Machine-learning estimates, not calculations

Crystal; Functional; Remark; Work of separation [J/m2]
AcH2(111) [Fm-3m]/PdTe2(0001) [P-3m1]; ML-estimated r2SCAN+rVV10; -; 1.97
TiPtGe(110) [F-43m]/Co3O4(110) [Fd-3m]; ML-estimated r2SCAN+rVV10; -; 3.55
R-3m Ti5Al2C3(0001) on Pm-3n Nb3Au(110); ML-estimated r2SCAN+rVV10; -; 4.12
NdTe(100) [Fm-3m]/LiGa(110) [Fd-3m]; ML-estimated r2SCAN+rVV10; -; 0.94
P4/mmm MnPd(001) on Fm-3m LaH2(111); ML-estimated r2SCAN+rVV10; -; 2.16
La(0001) [P6_3/mmc]/Tb(0001) [P6_3/mmc]; ML-estimated r2SCAN+rVV10; -; 1.94
Ga(010) on PtSi(210) (MnP structure); ML-estimated r2SCAN+rVV10; this method has passed no lab check, and failed one on pairs that react; 1.99
Nb5Si3(100) [I4/mcm]/CaO(100) [Fm-3m]; ML-estimated r2SCAN+rVV10; this method failed a lab check: work of separation; 1.39
Ag3PS4(010) [Pmn2_1]/NaHoS2(0001) [R-3m]; ML-estimated r2SCAN+rVV10; -; 0.4
C54-type TiSi2(010) covered by Sr(111); ML-estimated r2SCAN+rVV10; this method has passed no lab check, and failed one on pairs that react; 1.84
ErMg(111) [Pm-3m]/Cu(111) [Fm-3m]; ML-estimated r2SCAN+rVV10; -; 2.8
Im-3m W(110) on R-3m NaYS2(10-14); ML-estimated r2SCAN+rVV10; this method failed a lab check: work of separation; 1.3
Ba3SiO5(112) [I4/mcm]/Ta3N5(001) [Cmcm]; ML-estimated r2SCAN+rVV10; -; 1.34
LaRh(001) [Cmcm]/Sb2Se3(100) [Pnma]; ML-estimated r2SCAN+rVV10; this method failed a lab check: work of separation; 1.87
ZnSe(100) [F-43m]/InGaAs2(100) [P-4m2] [zincblende (110)]; ML-estimated r2SCAN+rVV10; -; 0.54
R-3m KLuS2(10-14) on Pm-3m KTaO3(110); ML-estimated r2SCAN+rVV10; -; 0.71
Pm-3m MgPd(110) on Im-3m Cs(110); ML-estimated r2SCAN+rVV10; -; 0.77
Ba3As14(010) [P2_1/c]/K2PtCl6(110) [Fm-3m]; ML-estimated r2SCAN+rVV10; -; 0.53
AlB2(0001) [P6/mmm]/Zn2SnO4(101) [Imma] [spinel (111)]; ML-estimated r2SCAN+rVV10; this method failed a lab check: work of separation; 1.88
MoO2(010) [P2_1/c]/Sn(100) [I4_1/amd]; ML-estimated r2SCAN+rVV10; -; 0.65
WSe2(0001) [P6_3/mmc]/SnF4(001) [I4/mmm]; ML-estimated r2SCAN+rVV10; -; 0.2
Zr5Si3(10-10) [P6_3/mcm]/LaRh(010) [Cmcm]; ML-estimated r2SCAN+rVV10; -; 2.39
LiPd(10-10) [P-6m2]/Ag2BaSnSe4(010) [I222]; ML-estimated r2SCAN+rVV10; this method failed a lab check: work of separation; 1.42
TmTl(100) [Pm-3m]/Nb6C5(110) [C2/m]; ML-estimated r2SCAN+rVV10; -; 3.43